Surrogate-model predictions for materials that may not exist.

With ML-r2SCAN+rVV10, we obtain for C4H2F2N2O3 (#15) an average electron effective mass of 6.7 m_e.